Machine-learning estimates, not calculations

C migration by the vacancy mechanism in AlN (P63mc) (wurtzite, on Al's site, paired with a vacancy of Al, charge -2) was studied in estimated HSE06, where its migration barrier equals 3.07 eV.

Scandium substituting for gallium paired with a chlorine interstitial in gallium(III) nitride was studied in ML-estimated HSE06 (remark: shallow levels aren't counted), where its (0/1+) charge transition level above the VBM equals 2.29 eV.

Within surrogate HSE06, manganese substituting for zinc paired with antimony substituting for zinc in zinc-blende ZnS is found to have a binding energy (Mn_Zn (q = +1) + Sb_Zn (q = +1) ⇌ (Mn_Zn-Sb_Zn) (q = +2), positive if bound) of -0.27 eV.

Gallium substituting for carbon paired with a sodium interstitial in 4H-silicon carbide (P63mc) was studied in ML-predicted HSE06 (remark: shallow levels aren't counted), where its (1+/2+) charge transition level above the VBM equals 0.21 eV.

Within estimated HSE06, tungsten hopping between interstitial positions in indium(III) phosphide (singly positive) is found to have a migration barrier of 1.17 eV.

Within ML-predicted HSE06, an oxygen vacancy paired with a chromium interstitial in polar orthorhombic hafnia (Pca21) is found to have a binding energy (V_O (q = +2) + Cr_i (q = +3) ⇌ (V_O-Cr_i) (q = +5), positive if bound) of -0.6 eV.

Arsenic substituting for nitrogen paired with strontium substituting for boron in h-boron nitride was studied in estimated HSE06, where its binding energy (As_N (q = 0) + Sr_B (q = 0) ⇌ (As_N-Sr_B) (q = 0), positive if bound) equals 2.09 eV.

A copper interstitial paired with a nickel interstitial in silicon was studied in ML-predicted HSE06, where its binding energy (Cu_i (q = 0) + Ni_i (q = 0) ⇌ (Cu_i-Ni_i) (q = 0), positive if bound) equals 0.18 eV.

Zinc substituting for gallium paired with a cobalt interstitial in beta-gallium(III) oxide was studied in ML-HSE06, where its binding energy (neutral pair from neutral constituents, positive if bound) equals 3.89 eV.

Within ML-estimated HSE06, barium substituting for zirconium paired with niobium substituting for zirconium in m-zirconium dioxide (remark: shallow levels aren't counted) is found to have a (1−/1+) charge transition level above the VBM of 1.43 eV.

Within ML-predicted HSE06, aluminum substituting for titanium paired with silicon substituting for oxygen in rutile titania is found to have a binding energy (neutral pair from neutral constituents, positive if bound) of 2.62 eV.

Within surrogate HSE06, tantalum hopping between interstitial positions in θ-aluminum oxide (triply positive) is found to have a migration barrier of 1.67 eV.

Within surrogate HSE06, germanium substituting for magnesium paired with lutetium substituting for magnesium in magnesia is found to have a binding energy (Ge_Mg (q = +2) + Lu_Mg (q = +1) ⇌ (Ge_Mg-Lu_Mg) (q = +3), positive if bound) of -0.78 eV.

Be migration by the interstitial mechanism in ZrSiO4 (I41/amd) (zircon-type, charge +2) was studied in surrogate HSE06, where its migration barrier equals 0.4 eV.

Carbon substituting for oxygen paired with tantalum substituting for zinc in zinc(II) oxide was studied in ML-estimated HSE06, where its binding energy (C_O (q = 0) + Ta_Zn (q = +3) ⇌ (C_O-Ta_Zn) (q = +3), positive if bound) equals 0.54 eV.

Within ML-HSE06, oxygen substituting for fluorine paired with a manganese interstitial in fluorite calcium fluoride is found to have a binding energy (O_F (q = -1) + Mn_i (q = -1) ⇌ (O_F-Mn_i) (q = -2), positive if bound) of -0.14 eV.

H migration by the interstitial mechanism in LiTaO3 (R3c) (rhombohedral, charge -1) was studied in estimated r2SCAN, where its migration barrier equals 0.76 eV.

Aluminum substituting for silicon paired with an oxygen interstitial in β-silicon nitride (P63/m) was studied in ML-estimated HSE06, where its binding energy (Al_Si (q = -1) + O_i (q = -2) ⇌ (Al_Si-O_i) (q = -3), positive if bound) equals -0.82 eV.

Within ML-HSE06, La on Zr's site next to Li on Hf's site in HfZrO4 (Pc) (an ordered alloy) (remark: shallow levels aren't counted) is found to have a (4−/2−) charge transition level below the CBM of 3.56 eV.

Ga on Si's site next to interstitial H in Si2N2O (Cmc21) was studied in ML-HSE06, where its binding energy (p-type limit, E_F = E_v, positive if bound) equals 0.46 eV.

V_O-mediated Te_O diffusion in α-quartz silicon dioxide (doubly positive) was studied in ML-estimated r2SCAN, where its migration barrier equals 4.14 eV.

Calcium substituting for indium paired with scandium substituting for indium in monoclinic IGZO (P2/m) (an ordered alloy) was studied in ML-estimated HSE06, where its binding energy (Ca_In (q = -1) + Sc_In (q = 0) ⇌ (Ca_In-Sc_In) (q = -1), positive if bound) equals 0.06 eV.

P migration by the interstitial mechanism in ZnTe (F-43m) (zinc-blende, charge 0) was studied in surrogate r2SCAN, where its migration barrier equals 0.57 eV.

Carbon substituting for tin paired with chlorine substituting for oxygen in rutile stannic oxide (P42/mnm) was studied in ML-predicted HSE06, where its binding energy (C_Sn (q = +1) + Cl_O (q = +2) ⇌ (C_Sn-Cl_O) (q = +3), positive if bound) equals 1.27 eV.